# Approximate values from a learned model for known or invented materials (not first-principles results)

orthorhombic Na6SbAsO6 (Fmm2, #42) | ML-r2SCAN | E_form -1.67 eV per atom
monoclinic CaZn11Mg (C2/m, #12) | ML-r2SCAN | G-modulus 45.6 GPa
monoclinic Ba2Te3O8 (C2/c, #15) | ML-r2SCAN | average LTC at 300 K excluding isotope scattering, from r2SCAN Boltzmann transport calculations 0.98 W/mK
LaSc0.25Al0.75O3/Ba0.5Pb0.5Sn0.25Ti0.75O3 heterojunction grown on SrHf0.25Ti0.75O3(001) | an ML model of a dielectric-dependent hybrid + spin-orbit coupling (remark: this method failed a lab check) | barrier height for electrons going from LaAl0.75Sc0.25O3 to Ba0.5Pb0.5Sn0.25Ti0.75O3 -2.59 eV
In0.75Al0.1875Ga0.0625As/Ga0.8125In0.1875Sb heterojunction grown on In0.75Al0.25As(001) | ML-HSE06 + spin-orbit coupling (remark: this method failed a lab check) | barrier height for electrons going from In0.75Al0.1875Ga0.0625As to In0.1875Ga0.8125Sb 0.66 eV
Ti2Al2C3 (R-3m), (01-12) surface | ML-r²SCAN+rVV10 | surface formation energy 2.05 J/m2
amorphous Ge19.5Mg7.3Ta5.2Ti2.8O65.1 | ML-HSE06 (remark: a learned potential made the glass) | estimated band gap including tail states 4.64 eV
WSi2N4 monolayer supported on Au(110) | ML-r²SCAN+rVV10 with HSE06 band edges (remark: this method failed a lab check) | n-type Schottky barrier height 1.26 eV